Output of a DFT surrogate for real and hypothetical materials.

Yb2(B2O4)(HSeO3)2·4H2O (space group P-1), (010) facet, from the bulk band edges | ML-HSE06 | ionisation energy: 7.99 eV
ZnTe (zinc telluride) (space group P6_3mc), (21-30) facet, from the bulk band edges | ML-HSE06 | ionisation energy: 5.59 eV
ZnCdS2 (space group Pna2_1), (100) facet, from the bulk band edges | ML-HSE06 | ionisation energy: 6.71 eV
HgY2NiO5 (space group Immm), (001) facet, from the bulk band edges | ML-r²SCAN+U | ionisation energy: 5.43 eV
LiInS2 (space group I-42d), (110) surface, from the bulk band edges | ML-HSE06 | ionisation energy: 6.97 eV
Zn12Se3SO8 (space group C2/c), (110) facet, from the bulk band edges | ML-r²SCAN+rVV10 | ionisation energy: 6.11 eV
Sr2InAlO5 (space group Pnma), (011) facet, from the bulk band edges | ML-r2SCAN | ionisation energy: 4.39 eV
Li2ThSnSe4 (space group R-3c), (11-20) facet, from the bulk band edges | ML-r²SCAN+rVV10 | ionisation energy: 4.82 eV
SrNiRuO6 (space group C2), (201) facet, from the bulk band edges | ML-r²SCAN+U | ionisation energy: 6.13 eV
Na2Li2PbO4 (space group C2/m), (041) facet, from the bulk band edges | ML-r2SCAN | ionisation energy: 4.98 eV
C9H8O4 (space group P-1), (-211) facet, from the bulk band edges | ML-HSE06 | ionisation energy: 6.19 eV
Cs2HfTa3O9F3 (space group P2_13), (201) facet, from the bulk band edges | ML-r2SCAN | ionisation energy: 7.51 eV